Surrogate-model predictions

1. nickel(001)/TiAl-terminated Ti$_3$AlN(001) (antiperovskite structure) stack: surrogate r2SCAN+rVV10 (remark: this method has passed no lab check, and failed one on pairs that react) work of separation 4.4 J/m²
2. P42/mnm ZnSb2O6(100) on Pm-3m Ca3SnO(110): surrogate r2SCAN+rVV10 work of separation 2.34 J/m²
3. film of titanium disilicide (010) (Fddd) on rhombohedral PtCoO$_2$(11$\bar{2}$0): surrogate r2SCAN+rVV10 work of separation 3.15 J/m²
4. Pm-3m Sr3BiN(110) on R-3c GaF3(01-12): surrogate r2SCAN+rVV10 work of separation 1.08 J/m²
5. film of cubic Co$_2$MnAl(100) on cubic CuAu$_3$(100): surrogate r2SCAN+rVV10 work of separation 4.03 J/m²
6. film of tetragonal NbPd$_3$(001) on tetragonal barium tungstate (001): surrogate r2SCAN+rVV10 (remark: this method failed a lab check: work of separation) work of separation 1.91 J/m²
7. film of orthorhombic AuSn$_4$(001) on hexagonal ZrNi$_3$(10$\bar{1}$0): surrogate r2SCAN+rVV10 work of separation 2.69 J/m²
8. film of hexagonal Ta$_2$GaC(0001) on cubic TmAu(111): surrogate r2SCAN+rVV10 work of separation 3.29 J/m²
9. film of tetragonal copper aluminum disulfide (110) on cubic cadmium sulfide (110): surrogate r2SCAN+rVV10 work of separation 0.52 J/m²
10. I4/mcm RbN3(100) on P42/nmc HfO2(101): surrogate r2SCAN+rVV10 work of separation 0.77 J/m²
11. film of cubic ScRh$_3$(100) on hexagonal Hf$_3$Al$_3$C$_5$(0001): surrogate r2SCAN+rVV10 work of separation 4.74 J/m²
12. C2/m CuAl(001) on I41/a SrMoO4(001): surrogate r2SCAN+rVV10 (remark: this method failed a lab check: work of separation) work of separation 1.07 J/m²
13. film of rhombohedral KNdS$_2$(10$\bar{1}$1) on cubic zinc sulfide (110): surrogate r2SCAN+rVV10 work of separation 0.33 J/m²
14. film of tetragonal platinum(II) sulfide (101) on tetragonal tin dioxide (100): surrogate r2SCAN+rVV10 work of separation 0.79 J/m²
15. lanthanum(001)/tungsten monoboride (110) (α-MoB structure) stack: surrogate r2SCAN+rVV10 (remark: this method has passed no lab check, and failed one on pairs that react) work of separation 2.91 J/m²
16. film of tetragonal Hf$_3$Ge$_2$(110) on trigonal silica(10$\bar{1}$0): surrogate r2SCAN+rVV10 (remark: this method failed a lab check: work of separation) work of separation 3.19 J/m²